Machine-learning estimates, not calculations

I41md TaP(001) on Cmcm ScSi(111) | ML-predicted r2SCAN+rVV10 | work of separation: 3.9 J/m²
Al(111) on MgTe2(100) | ML-predicted r2SCAN+rVV10 (remark: this method failed a lab check: work of separation) | work of separation: 0.89 J/m²
Ga(010)–TaSi2(10−11) (C40 type) interface | ML-predicted r2SCAN+rVV10 (remark: this method has passed no lab check, and failed one on pairs that react) | work of separation: 2.35 J/m²
Ru(0001) on PbBrF(001) | ML-predicted r2SCAN+rVV10 (remark: this method failed a lab check: work of separation) | work of separation: 0.64 J/m²
Mn5Ge3(10-10) on Sr4As2O(001) | ML-predicted r2SCAN+rVV10 (remark: this method failed a lab check: work of separation) | work of separation: 0.88 J/m²